A machine-learned model estimated all of the following values to approximate the stated functional; they are not calculations or measurements. Some random noise has been added.

The short answer is that the ML-predicted DFT (r2SCAN) interfacial dopant segregation energy for interstitial silver at the interface of Ba on Si(100) (remark: an idealized interface) is about -3.20 eV.
The interstitial trapping energy (energy before capture minus energy after, neutral charge states throughout) obtained with ML-predicted hybrid DFT (HSE06) for a vacancy whose nearest neighbours include one B in diamond cubic Si (Fd-3m) after capturing the N_i defect is 4.5 eV.
Evaluating the binding energy of the complex (positive means attraction) for neutral pair from neutral constituents for the F$_{\mathrm{Si}}$–Au$_{\mathrm{i}}$ complex in zinc-blende Si$_{0.5}$Ge$_{0.5}$ (modeled as an ordered alloy) with ML-predicted hybrid DFT (HSE06) gives 2.9 eV.
Question: For Cu(111) deposited over 1/4 ML of zirconium on MoO<sub>2</sub>(-101) (tugarinovite type) (remark: not checked against measurements), what is the relaxed interfacial work of separation in ML-predicted DFT (r2SCAN)? Answer: 1.1 J/m².
